ML-r2SCAN with HSE06 band edges predicts that the H interstitial in Al₂MgO₄ (Pnma, no. 62) (growth conditions most conducive to defect formation) (remark: further charges may be stable) has a defect formation energy E^f for a mid-gap Fermi level of 2.17 eV.
ML-r2SCAN+rVV10 with HSE06 band edges predicts that Pb on Bi's site in YBiSe3 (P21/m) (in the growth that favours it most) (remark: further charges may be stable) has a defect formation energy E^f for a mid-gap Fermi level of 0.14 eV.
ML-r2SCAN with HSE06 band edges predicts that an Al interstitial in WAl₂Mg₄Ba₂N₈ (P1̄, no. 2) (growth conditions most conducive to defect formation) (remark: further charges may be stable) has a defect formation energy E^f for a mid-gap Fermi level of 3.24 eV.
ML-r2SCAN+rVV10 with HSE06 band edges gives a F-for-S substitution in CrCuS₂ (P3m1, no. 156) (growth conditions most conducive to defect formation) (remark: further charges may be stable) a defect formation energy E^f for a mid-gap Fermi level of 1.24 eV.
an ML model of the study of a defect (r2SCAN, against HSE06's band edges) gives the Au interstitial in CdSe (F4̄3m, no. 216) (remark: further charges may be stable) a ΔHf of the defect at EF = E_VBM + Eg/2 in its most favorable growth limit of 0.95 eV.
an ML model of the study of a defect (r2SCAN, against HSE06's band edges, with one trapped carrier's self-interaction removed) gives a Zr antisite on the Sc site in ZrScYO₅ (P4mm, no. 99) (remark: further charges may be stable) a ΔHf of the defect at EF = E_VBM + Eg/2 in its most favorable growth limit of -1.62 eV.
ML-r2SCAN with HSE06 band edges predicts that a Co-for-Al substitution in Al₃SrSi₈C₇N₅ (P3̄, no. 147) (growth conditions most conducive to defect formation) (remark: further charges may be stable) has a defect formation energy E^f for a mid-gap Fermi level of 3.15 eV.
ML-r2SCAN with HSE06 band edges gives an As-for-Se substitution in RhSbSe (P2₁3, no. 198) (growth conditions most conducive to defect formation) (remark: further charges may be stable) a defect formation energy E^f for a mid-gap Fermi level of 0.46 eV.
ML-r2SCAN with HSE06 band edges gives a P-for-Si substitution in Ba₂Si₅N₈ (Pmn2₁, no. 31) (growth conditions most conducive to defect formation) (remark: further charges may be stable) a defect formation energy E^f for a mid-gap Fermi level of -0.04 eV.
ML-r2SCAN with HSE06 band edges predicts that a Ge-site vacancy in C₁₈H₃₄Ge₄S₂ (P1̄, no. 2) (growth conditions most conducive to defect formation) (remark: further charges may be stable) has a defect formation energy E^f for a mid-gap Fermi level of 2.16 eV.
an ML model of the study of a defect (r2SCAN+rVV10, against HSE06's band edges) predicts that an I-for-Se substitution in As₂Se₃ (P2₁/c, no. 14) (remark: further charges may be stable) has a ΔHf of the defect at EF = E_VBM + Eg/2 in its most favorable growth limit of 1.55 eV.
ML-r2SCAN+rVV10 with HSE06 band edges predicts that La on Ba's site in BaGa2Se4 (Cc) (in the growth that favours it most) (remark: further charges may be stable) has a defect formation energy E^f for a mid-gap Fermi level of 0.45 eV.
ML-r2SCAN+rVV10 with HSE06 band edges gives an As-for-S substitution in Bi₃Al₃Sr₂Ba₄S₁₅ (Cmc2₁, no. 36) (growth conditions most conducive to defect formation) (remark: further charges may be stable) a defect formation energy E^f for a mid-gap Fermi level of 1.23 eV.
ML-r2SCAN with HSE06 band edges predicts that a Pr-for-K substitution in BeKPO₄ (Pna2₁, no. 33) (growth conditions most conducive to defect formation) (remark: further charges may be stable) has a defect formation energy E^f for a mid-gap Fermi level of 1.69 eV.
ML-r2SCAN with HSE06 band edges gives an O-for-H substitution in K₈Sr₇LaH₄₈Ir₈ (P1̄, no. 2) (growth conditions most conducive to defect formation) (remark: further charges may be stable) a defect formation energy E^f for a mid-gap Fermi level of 1.26 eV.
ML-r2SCAN with HSE06 band edges gives interstitial O in NiP2O6 (Pmna) (in the growth that favours it most) (remark: further charges may be stable) a defect formation energy E^f for a mid-gap Fermi level of 3.08 eV.
an ML model of the study of a defect (r2SCAN, against HSE06's band edges, with one trapped carrier's self-interaction removed) gives a Te-for-P substitution in Ca₂P₂Se₆ (P2₁/c, no. 14) (remark: further charges may be stable) a ΔHf of the defect at EF = E_VBM + Eg/2 in its most favorable growth limit of 1.71 eV.
ML-r2SCAN+rVV10 with HSE06 band edges predicts that a Cr-for-Te substitution in AlZn₂AgTe₄ (I4̄2m, no. 121) (growth conditions most conducive to defect formation) (remark: further charges may be stable) has a defect formation energy E^f for a mid-gap Fermi level of 2.39 eV.
ML-r2SCAN+rVV10 with HSE06 band edges gives a Sb-for-Ge substitution in GeSe₂ (Fdd2, no. 43) (growth conditions most conducive to defect formation) (remark: further charges may be stable) a defect formation energy E^f for a mid-gap Fermi level of 1.04 eV.
ML-r2SCAN with HSE06 band edges predicts that Er on Ca's site in CaZnO2 (Pna21) (in the growth that favours it most) (remark: further charges may be stable) has a defect formation energy E^f for a mid-gap Fermi level of -0.67 eV.
ML-r2SCAN with HSE06 band edges predicts that interstitial F in BeZnSi2P4 (I-4) (in the growth that favours it most) (remark: further charges may be stable) has a defect formation energy E^f for a mid-gap Fermi level of 2.81 eV.
ML-r2SCAN with HSE06 band edges predicts that Sb on Sn's site in Sr2Sn (Pnma) (in the growth that favours it most) (remark: further charges may be stable) has a defect formation energy E^f for a mid-gap Fermi level of -0.10 eV.
an ML model of the study of a defect (r2SCAN+rVV10, against HSE06's band edges) predicts that the H interstitial in As₂Te₂S (R3̄m, no. 166) (remark: further charges may be stable) has a ΔHf of the defect at EF = E_VBM + Eg/2 in its most favorable growth limit of 1.40 eV.
ML-r2SCAN with HSE06 band edges predicts that an O-site vacancy in TaAlO₄ (I4₁/a, no. 88) (growth conditions most conducive to defect formation) (remark: further charges may be stable) has a defect formation energy E^f for a mid-gap Fermi level of -0.06 eV.
an ML model of the study of a defect (r2SCAN+rVV10, against HSE06's band edges) gives C on Sb's site in Al4Sb3As (P-43m) (remark: further charges may be stable) a ΔHf of the defect at EF = E_VBM + Eg/2 in its most favorable growth limit of 1.31 eV.
ML-r2SCAN with HSE06 band edges gives a Se-for-As substitution in boron subarsenide (B₆As) (growth conditions most conducive to defect formation) (remark: further charges may be stable) a defect formation energy E^f for a mid-gap Fermi level of 0.69 eV.
ML-r2SCAN with HSE06 band edges gives Co on Mg's site in Mg2GeO4 (Pnma) (in the growth that favours it most) (remark: further charges may be stable) a defect formation energy E^f for a mid-gap Fermi level of 0.14 eV.
ML-r2SCAN with HSE06 band edges predicts that a F-for-O substitution in Y₂C₃O₉ (I2₁3, no. 199) (growth conditions most conducive to defect formation) (remark: further charges may be stable) has a defect formation energy E^f for a mid-gap Fermi level of 1.88 eV.
ML-r2SCAN+rVV10 with HSE06 band edges gives a Sc-site vacancy in ScBiS₃ (C2/m, no. 12) (growth conditions most conducive to defect formation) (remark: further charges may be stable) a defect formation energy E^f for a mid-gap Fermi level of 1.19 eV.
ML-r2SCAN+rVV10 with HSE06 band edges gives Be on Mg's site in Mg11Be12Te21Se2 (P212121) (in the growth that favours it most) (remark: further charges may be stable) a defect formation energy E^f for a mid-gap Fermi level of 0.05 eV.
ML-r2SCAN+rVV10 with HSE06 band edges gives a Mn-for-Al substitution in Al₄GaSb₅ (Imm2, no. 44) (growth conditions most conducive to defect formation) (remark: further charges may be stable) a defect formation energy E^f for a mid-gap Fermi level of 0.46 eV.
an ML model of the study of a defect (r2SCAN, against HSE06's band edges) gives Al on Zr's site in ZrW2O8 (P213) (remark: further charges may be stable) a ΔHf of the defect at EF = E_VBM + Eg/2 in its most favorable growth limit of 1.01 eV.